Machine-learning estimates, not calculations

bulk 2H-MoS2, N_S-Si_S complex
functional: surrogate HSE06
remark: shallow levels aren't counted
energy of the +1/0 transition below the conduction band bottom: 1.39 eV

wurtzite GaN in P63mc, N_i interstitial beside Nb replacing a Ga atom
functional: ML-HSE06
remark: shallow levels aren't counted
charge transition level (+2/+1) below the conduction band minimum: 2.08 eV

ferroelectric orthorhombic HfO2, S_O substitution next to a K interstitial
functional: ML-estimated HSE06
remark: shallow levels aren't counted
+3/+1 level below the conduction band minimum: 4.21 eV

corundum (Al2O3), Fe_Al-Li_i pair
functional: surrogate HSE06
remark: shallow levels aren't counted
CBM-referenced depth of ε(+3/+2): 8.03 eV

beta-Si3N4, C at a site normally held by N immediately neighbouring substitutional C on the N site
functional: ML-predicted HSE06
remark: shallow levels aren't counted
distance of the 0/-1 level below the conduction band: 3.19 eV

diamond cubic Si in Fd-3m, Te substituting for Si beside Ag substituting for Si
functional: ML-estimated HSE06
remark: shallow levels aren't counted
0/-1 transition level relative to the CBM (downward): 0.23 eV

Hf0.5Zr0.5O2 in hafnia's polar orthorhombic form, with Hf and Zr in alternate (001) planes, nearest-neighbor pair of a Li interstitial and substitutional Ta on the Zr sublattice
functional: estimated HSE06
remark: shallow levels aren't counted
+2/+1 transition level relative to the CBM (downward): 1.06 eV

monoclinic ZrO2, extra C atom between lattice sites next to one Li atom in place of a host Zr atom
functional: surrogate HSE06
remark: shallow levels aren't counted
ε(-2/-3) measured down from the conduction band edge: 1.14 eV

anatase TiO2, Ga in place of one Ti atom next to a Te atom occupying an O site
functional: ML-predicted HSE06
remark: shallow levels aren't counted
E_C − ε(+1/-1): 1.48 eV

wurtzite AlN, In on the Al sublattice and a single Li atom replacing Al side by side
functional: ML-estimated HSE06
remark: shallow levels aren't counted
distance of the +1/0 level below the conduction band: 5.15 eV

h-BN in P63/mmc, Y on B's site next to a vacancy of B
functional: ML-estimated HSE06
remark: shallow levels aren't counted
energy of the -1/-2 transition below the conduction band bottom: 1.67 eV

InGaZnO4 in P2/m, Li_Ga-Sn_In complex, an ordered alloy
functional: ML-estimated HSE06
remark: shallow levels aren't counted
charge transition level (+1/0) below the conduction band minimum: 2.5 eV